Estimated by a model fitted to DFT

ML-HSE06 predicts that the Pd-P pair (Pd<sub>Si</sub>–P<sub>C</sub>) in 4H-SiC has a pairing energy for E<sub>F</sub> at the CBM (positive means attraction) of 1.48 eV.

ML-predicted HSE06 predicts that Nb on Mo's site next to Zn on Mo's site in 2H-MoS2 in P63/mmc has a pairing energy for Nb<sub>Mo</sub>′ + Zn<sub>Mo</sub>′′ → (Nb<sub>Mo</sub>-Zn<sub>Mo</sub>)′′′ (positive means attraction) of -0.9 eV.

ML-estimated HSE06 gives Ca on Si's site next to N on Si's site in zinc-blende SiGe in F-43m (an ordered alloy) a pairing energy for neutral defects (positive means attraction) of 1.21 eV.

ML-predicted HSE06 predicts that the Na-As pair (Na<sub>i</sub>–As<sub>O</sub>) in m-HfO<sub>2</sub> has a pairing energy for As<sub>O</sub>′ + Na<sub>i</sub>′ → (As<sub>O</sub>-Na<sub>i</sub>)′′ (positive means attraction) of 0.42 eV.

ML-HSE06 gives the Mn-F pair (Mn<sub>i</sub>–F<sub>i</sub>) in GaN a pairing energy for E<sub>F</sub> at the VBM (positive means attraction) of 0.24 eV.

surrogate HSE06 predicts that the Ta-As pair (Ta<sub>Al</sub>–As<sub>Al</sub>) in rhombohedral AlLaO<sub>3</sub> in R-3c has a pairing energy for As<sub>Al</sub>′ + Ta<sub>Al</sub><sup>•</sup> → (As<sub>Al</sub>-Ta<sub>Al</sub>)<sup>×</sup> (positive means attraction) of 0.77 eV.

ML-HSE06 gives the Ti-N pair (Ti<sub>In</sub>–N<sub>O</sub>) in cubic In<sub>2</sub>O<sub>3</sub> a pairing energy for neutral defects (positive means attraction) of 1.24 eV.

surrogate HSE06 gives the Ti-Sc pair (Ti<sub>Ge</sub>–Sc<sub>Ge</sub>) in hexagonal GeO<sub>2</sub> a pairing energy for Fermi level at the host's own trapped hole's level (positive means attraction) of 0.52 eV.

estimated HSE06 predicts that Ag on Zr's site next to F on O's site in monoclinic ZrO2 in P21/c has a pairing energy for Ag<sub>Zr</sub>′ + F<sub>O</sub><sup>•</sup> → (Ag<sub>Zr</sub>-F<sub>O</sub>)<sup>×</sup> (positive means attraction) of 0.77 eV.

ML-HSE06 gives the H-Te pair (H<sub>i</sub>–Te<sub>O</sub>) in MgO a pairing energy for E<sub>F</sub> at midgap (positive means attraction) of 0.66 eV.

ML-HSE06 predicts that the Na-Mg pair (Na<sub>B</sub>–Mg<sub>B</sub>) in h-BN in P6<sub>3</sub>/mmc has a pairing energy for Mg<sub>B</sub><sup>×</sup> + Na<sub>B</sub><sup>×</sup> → (Mg<sub>B</sub>-Na<sub>B</sub>)<sup>×</sup> (positive means attraction) of 2.26 eV.

ML-HSE06 predicts that Ti on W's site next to interstitial W in 2H-WS2 in P63/mmc has a pairing energy for E<sub>F</sub> at the VBM (positive means attraction) of 1.83 eV.

ML-predicted HSE06 gives Ga on O's site next to interstitial N in HfSiO4 in I41/amd a pairing energy for neutral defects (positive means attraction) of 3.05 eV.

ML-estimated HSE06 gives the Na-La pair (Na<sub>i</sub>–La<sub>Y</sub>) in cubic Y<sub>2</sub>O<sub>3</sub> a pairing energy for La<sub>Y</sub><sup>×</sup> + Na<sub>i</sub><sup>•</sup> → (La<sub>Y</sub>-Na<sub>i</sub>)<sup>•</sup> (positive means attraction) of 0.03 eV.

surrogate HSE06 predicts that the O-B pair (O<sub>i</sub>–B<sub>C</sub>) in cubic diamond (C) has a pairing energy for neutral defects (positive means attraction) of 1.43 eV.

ML-predicted HSE06 gives the Y-Sc pair (Y<sub>La</sub>–Sc<sub>La</sub>) in hexagonal La<sub>2</sub>O<sub>3</sub> in P-3m1 a pairing energy for Sc<sub>La</sub><sup>×</sup> + Y<sub>La</sub><sup>×</sup> → (Sc<sub>La</sub>-Y<sub>La</sub>)<sup>×</sup> (positive means attraction) of 0.14 eV.

surrogate HSE06 gives Na on In's site next to interstitial O in InGaZnO4 in P2/m (an ordered alloy) a pairing energy for Na<sub>In</sub><sup>×</sup> + O<sub>i</sub><sup>•</sup> → (Na<sub>In</sub>-O<sub>i</sub>)<sup>•</sup> (positive means attraction) of 1.48 eV.

estimated HSE06 gives the Se-Al pair (Se<sub>Te</sub>–Al<sub>Cd</sub>) in CdTe a pairing energy for Al<sub>Cd</sub><sup>•</sup> + Se<sub>Te</sub><sup>×</sup> → (Al<sub>Cd</sub>-Se<sub>Te</sub>)<sup>•</sup> (positive means attraction) of 0.06 eV.